# Approximate values from a learned model

CaS$_2$O$_6$F$_2$ (space group P2$_1$/c) by ML-r²SCAN and r²SCAN+rVV10 -> ε$_s$ 4.5
Gd2Be4AlIn2AsSe8 (space group P-1) by ML-r²SCAN and r²SCAN+rVV10 -> ε$_s$ 20
Sr$_2$Li$_9$Sb$_5$S$_{17}$ (space group Pnma) by ML-r²SCANh -> ε$_s$ 15
CdCuScO$_2$S (space group Cmcm) by ML-r²SCAN -> ε$_s$ 28
Ca$_3$Co$_2$V$_3$O$_{12}$ (space group C2/c) by ML-r²SCAN+U+rVV10, with HSE06's ε∞ -> ε$_s$ 12
MgMnGeS$_4$ (space group P$\bar{1}$) by ML-r²SCAN and r²SCAN+rVV10 -> ε$_s$ 10
Sr3NiO4 (space group R-3) by ML-r²SCAN+U, with HSE06's ε∞ -> ε$_s$ 14
ThSTe (space group P4/nmm) by ML-HSE -> ε$_s$ 23
Sr$_{11}$Al$_{14}$O$_{32}$ (space group C2) by ML-r²SCAN -> ε$_s$ 8
Li$_3$SbO$_3$ (space group P2$_1$3) by ML-r²SCAN and r²SCAN+rVV10 -> ε$_s$ 8
MnVF$_4$ (space group R3) by ML-HSE -> ε$_s$ 5.9
La$_3$Mg$_2$TaO$_9$ (space group P2$_1$/c) by ML-r²SCAN -> ε$_s$ 29